Calculated results with some random noise added

approximate DFT-r2SCAN predicts that Ti interstitial migration in zincblende BAs in F-43m (charge state 0, unpaired electrons: 2) has a ΔEm for 3D migration of 2.86 eV.
approximate DFT-HSE06 predicts that H(i)–N(Ge) in diamond-cubic Ge has an Eb (energy released on pairing) for N(Ge)⁻¹ + H(i)⁺¹ → (N(Ge)-H(i))⁰ of 2.39 eV.
approximate DFT-HSE06 predicts that K interstitial migration in orthorhombic Si2N2O in Cmc2_1 (charge state +1) has a migration energy barrier along the [0 0 1] direction of 0.8 eV.
approximate DFT-HSE06 gives Al on Zn's site next to In on Zn's site in zinc-blende ZnSe in F-43m an Eb (energy released on pairing) for EF = Ev + Eg/2 of -0.09 eV.
approximate DFT-HSE06 predicts that Al on Hf's site next to Ta on Hf's site in monoclinic HfO2 in P21/c has a (+1/0) thermodynamic transition level above the valence band edge of 0.49 eV.
approximate DFT-HSE06 predicts that P(Ge)–Hf(Ge) in α-quartz GeO2 in P3_121 has an Eb (energy released on pairing) for EF = Ev + Eg/2 of 0.49 eV.
approximate DFT-HSE06 gives As on Ga's site next to C on As's site in zinc-blende GaAs in F-43m an Eb (energy released on pairing) for As(Ga)⁰ + C(As)⁻¹ → (As(Ga)-C(As))⁻¹ of 0.24 eV.
approximate DFT-r2SCAN predicts that Cl interstitial migration in zincblende ZnS in F-43m (charge state +1) has a ΔEm for 3D migration of 0.54 eV.
approximate DFT-HSE06 predicts that O(i)–Al(Si) in 4H-SiC has an Eb (energy released on pairing) for Al(Si)⁰ + O(i)⁺¹ → (Al(Si)-O(i))⁺¹ of 1.28 eV.
approximate DFT-HSE06 predicts that O(i)–Ge(Zr) in m-ZrO2 has an Eb (energy released on pairing) for Ge(Zr)⁰ + O(i)⁺¹ → (Ge(Zr)-O(i))⁺¹ of 0.49 eV.
approximate DFT-HSE06 predicts that H(i)–Be(B) in BN in F-43m has an Eb (energy released on pairing) for Be(B)⁻¹ + H(i)⁺¹ → (Be(B)-H(i))⁰ of 1.5 eV.
approximate DFT-HSE06 predicts that Zn on Ga's site next to a vacancy of Ga in InGaZnO4 in P2/m (an ordered alloy) (remark: the host may rearrange around Zn_Ga–v_Ga(+2); Zn_Ga–v_Ga(+2) has rearranged away from the named sites; Zn_Ga–v_Ga(+1) can rearrange into a lower defect; the host may rearrange around Zn_Ga–v_Ga(+1)) has a (+2/+1) thermodynamic transition level above the valence band edge of 0.36 eV.
approximate DFT-HSE06 gives O(i)–Si(Ga) in beta-Ga2O3 in C2/m an Eb (energy released on pairing) for Si(Ga)⁺¹ + O(i)⁻² → (Si(Ga)-O(i))⁻¹ of 0.67 eV.
approximate DFT-r2SCAN gives Mo interstitial migration in bulk 2H-WS2 in P6_3/mmc (charge state 0) (remark: r2SCAN's barrier changed by -0.24 eV from the smaller supercell to the larger, so it may not be converged in the cell's size; In r2SCAN, at the lowest form or the saddle, the supercell's whole layers have slid past each other by 0.3 Å, which one atom in a real crystal can't cause, so the real barrier may differ) a 2D migration barrier in the (0 0 1) plane of 0.8 eV.
approximate DFT-HSE06 predicts that N on C's site next to O on C's site in C in Fd-3m has a (+1/0) thermodynamic transition level above the valence band edge of 2.24 eV.
approximate DFT-r2SCAN gives vacancy-mediated F diffusion on the O sublattice in zircon-type HfSiO4 in I4_1/amd (charge state +1) a ΔEm for 3D migration of 4.44 eV.